Machine-learning estimates, not calculations

4H-SiC [P63mc], Be on Si's site next to vanadium (V, which isn't a vacancy) on Si's site / ML-estimated HSE06 / complex binding energy (energy released on pairing) for Be_Si′′ + vanadium_Si′ → (Be_Si-vanadium_Si)′′′ -0.84 eV
zinc-blende GaAs, single Ta atom replacing Ga immediately neighbouring one As atom in place of a host Ga atom / ML-predicted HSE06 / binding energy (positive if they attract) (As_Ga(0) + Ta_Ga(+1) → As_Ga–Ta_Ga(+1)) 0.33 eV
alpha-Ge, Bi replacing a Ge atom next to N substituting for Ge / ML-estimated HSE06 / binding energy of the 0 complex 1.32 eV
α-Al2O3 [R-3c], Li on Al's site next to Ti on Al's site / ML-estimated HSE06 (remark: shallow levels aren't counted) / transition level above valence band (+2/+1) 0.29 eV
zincite (ZnO), complex of one Ba atom in place of a host Zn atom and the O monovacancy at nearest-neighbour separation / estimated HSE06 (remark: shallow levels aren't counted) / transition level above valence band (+2/0) 1.8 eV
polar orthorhombic HfO2, As at a Hf site paired with substitutional Mg on the Hf sublattice / surrogate HSE06 / binding energy (positive if they attract) (As_Hf(-3) + Mg_Hf(-2) → As_Hf–Mg_Hf(-5)) -0.51 eV
HfZrO4 [Pc], Al replacing a Zr atom next to As substituting for Hf, an ordered alloy / surrogate HSE06 / charge-conserving binding energy for Al_Zr(+1) + As_Hf(+1) → Al_Zr–As_Hf(+2) 0.39 eV
InGaZnO4 [P2/m], Lu_Ga-O_Zn pair, an ordered alloy / ML-HSE06 (remark: shallow levels aren't counted) / transition level above valence band (0/-1) 2.73 eV
α-quartz SiO2, P_O-Cu_i pair / surrogate HSE06 / binding energy (positive if they attract) (P_O(0) + Cu_i(+1) → P_O–Cu_i(+1)) 1.23 eV
cubic ZnSe, Si on the Zn site beside Ca substituting for Zn / ML-predicted HSE06 / binding energy for E_F pinned at the valence band's top 0.19 eV
alpha-quartz GeO2 [P3121], fluorine replacing an oxygen atom paired with a cobalt atom at an interstitial site / surrogate HSE06 (remark: shallow levels aren't counted) / (+3/+2) level measured from the valence band maximum 1.54 eV
wurtzite GaN [P63mc], nearest-neighbor pair of an extra, interstitial nickel atom and substitutional magnesium on the gallium sublattice / estimated HSE06 / binding energy (positive if they attract) (Mg_Ga(-1) + Ni_i(+2) → Mg_Ga–Ni_i(+1)) 1.49 eV
cuprite Cu2O, In on Cu's site next to interstitial H / ML-estimated HSE06 (remark: shallow levels aren't counted) / +1/0 ionization level above the VBM 0.91 eV
beta-Ga2O3 [C2/m], N_O substitutional defect directly beside C substituting for O / estimated HSE06 / defect-pair binding energy for C_O(+4) + N_O(+1) → C_O–N_O(+5) 0.79 eV
ZrO2, Mn on Zr moving with a neighbouring V_Zr with charge -1, tetragonal / ML-estimated HSE06 / diffusion barrier 3.29 eV
2H-WS2, C_i-Cr_i complex / ML-estimated HSE06 (remark: shallow levels aren't counted) / +1/0 level, VBM-referenced 0.5 eV
lanthanum aluminate [R-3c, rhombohedral], diffusion of interstitial vanadium, rhombohedral, net charge +5 / surrogate DFT-r2SCAN / migration barrier 2.72 eV
hexagonal La2O3 [P-3m1], F_O-In_La pair / estimated HSE06 / binding energy (positive if they attract) (F_O(+1) + In_La(0) → F_O–In_La(+1)) 0.22 eV
wurtzite AlN [P63mc], first-neighbour pair formed by a single Co interstitial and Sn on the Al sublattice / ML-estimated HSE06 / binding energy (positive if they attract) (Sn_Al(-1) + Co_i(+1) → Sn_Al–Co_i(0)) 1.32 eV
rutile SnO2 [P42/mnm], N occupying one O site as a nearest neighbour of the N_O substitutional defect / ML-estimated HSE06 (remark: shallow levels aren't counted) / thermodynamic charge transition level (0/-1) from the valence band 2.6 eV
bixbyite In2O3, complex of carbon at an indium site and a sodium atom at an interstitial site / ML-predicted HSE06 / binding energy (positive if they attract) (between neutral defects) 0.54 eV
silicon-I, pair made of a substitutional Sn atom and a substitutional vanadium atom / estimated hybrid DFT (HSE06) / binding energy (positive if they attract) (Sn_Si(0) + vanadium_Si(0) → Sn_Si–vanadium_Si(0)) 0.2 eV
zinc-blende CdTe [F-43m], Fe on Cd's site next to interstitial H / ML-predicted HSE06 / binding energy of the -1 complex 0.28 eV
cubic BN, one Ga atom in place of a host B atom and an interstitial C atom on neighbouring sites / ML-predicted HSE06 (remark: shallow levels aren't counted) / -1/-2 level below the conduction band minimum 1.2 eV